Pm-3m MgAu(110) on P6/mmm LaGa2(10-11) was studied in ML-r2SCAN+rVV10 (remark: this method failed a lab check), where its ideal work of separation equals 1.8 J m⁻².
Within ML-HSE, Ba4CoHf5Ti5VO28 [P1] is found to have a predicted bandgap of 3.6 eV.
monolayer Sb2Te3 on NiAl(110) was studied in ML-r2SCAN+rVV10 with HSE06 band edges (remark: this method failed a lab check), where its Schottky barrier height for electrons equals -0.3 eV.
Within an ML model of a dielectric-dependent hybrid + SOC, a LaGaxSc1−xO3 (x = 0.75)/NaSbO3 heterostructure, pseudomorphic on KTaO3(001) (remark: this method failed a lab check) is found to have an electron barrier from LaGa0.75Sc0.25O3 into NaSbO3 of -4.0 eV.